Estimates for ideal, clean interfaces

We ran ML-r2SCAN+rVV10 on tetragonal Ti<sub>2</sub>N (110) on a monoclinic TaS<sub>3</sub> (10-1) substrate and found that its work of separation per unit area is 3.66 J/m2.
When hexagonal Y<sub>5</sub>Ge<sub>3</sub> (0001) on a cubic LuPd (111) substrate is calculated with ML-r2SCAN+rVV10, the work of separation per unit area is 2.75 J/m2.
When B1 NdTe (100) on a tetragonal CdZnTe<sub>2</sub> (001) [zincblende (100)] substrate is calculated with ML-r2SCAN+rVV10 (remark: this method failed a lab check: work of separation), the work of separation per unit area is 0.86 J/m2.
We ran ML-r2SCAN+rVV10 on cubic ThN (100) on a cubic TiRu (111) substrate and found that its work of separation per unit area is 3.28 J/m2.
When cubic HfRu (111) on a cubic GaAs (111)B substrate is calculated with ML-r2SCAN+rVV10 (remark: this method failed a lab check: work of separation), the work of separation per unit area is 3.35 J/m2.
We ran ML-r2SCAN+rVV10 on hexagonal AlN (0001)B on a rhombohedral Sb<sub>2</sub>Te<sub>2</sub>Se (0001) substrate and found that its work of separation per unit area is 0.57 J/m2.
When cubic Nb<sub>3</sub>Sn (100) on a face-centered cubic Pt (100) substrate is calculated with ML-r2SCAN+rVV10, the work of separation per unit area is 5.66 J/m2.
We ran ML-r2SCAN+rVV10 on cubic Laves phase YRh<sub>2</sub> (100) on a cubic ZnSe (110) substrate (remark: this method failed a lab check: work of separation) and found that its work of separation per unit area is 1.54 J/m2.